Sn(100) bonded to diamond-type C(111); ML-r2SCAN+rVV10 (remark: this method failed a lab check); interface separation energy 0.54 J/m^2